According to ML-r2SCAN+rVV10 with HSE06 band edges, N on Te's site in YAgTe2 [P-421m] (in the growth that favours it most) (remark: further charges may be stable) has a formation energy with Fermi level in mid gap of 1.78 eV.

According to ML-r2SCAN with HSE06 band edges, a Te<sub>Sb</sub> center in AgCaSb [Pnma] (at the chemical potential limit most favorable to the defect) (remark: further charges may be stable) has a formation energy with Fermi level in mid gap of 1.40 eV.

According to ML-r2SCAN with HSE06 band edges, a Bi<sub>Ti</sub> center in Ti<sub>2</sub>PtBa<sub>4</sub>O<sub>10</sub> [Cmce] (at the chemical potential limit most favorable to the defect) (remark: further charges may be stable) has a formation energy with Fermi level in mid gap of 1.21 eV.

According to ML-r2SCAN with HSE06 band edges, a Li<sub>Be</sub> center in BeSiAsP [Cc] (at the chemical potential limit most favorable to the defect) (remark: further charges may be stable) has a formation energy with Fermi level in mid gap of 0.97 eV.

According to ML-r2SCAN+rVV10 with HSE06 band edges, a S<sub>i</sub> center in Pr<sub>2</sub>PbGe<sub>2</sub>S<sub>8</sub> [Cc] (at the chemical potential limit most favorable to the defect) (remark: further charges may be stable) has a formation energy with Fermi level in mid gap of 0.92 eV.

According to ML-r2SCAN+rVV10 with HSE06 band edges, Se on Te's site in Zn3Al2Te6 [C2] (in the growth that favours it most) (remark: further charges may be stable) has a formation energy with Fermi level in mid gap of 0.14 eV.

At the ML-r2SCAN+rVV10 with HSE06 band edges level, a Li<sub>Ca</sub> center in Mg<sub>4</sub>Ca<sub>2</sub>AsP<sub>3</sub> [P-3m1] (at the chemical potential limit most favorable to the defect) (remark: further charges may be stable) shows a formation energy with Fermi level in mid gap of 0.48 eV.

According to ML-r2SCAN with HSE06 band edges, an O<sub>i</sub> center in AuBiSr<sub>2</sub>O<sub>6</sub> [C2/m] (at the chemical potential limit most favorable to the defect) (remark: further charges may be stable) has a formation energy with Fermi level in mid gap of 1.97 eV.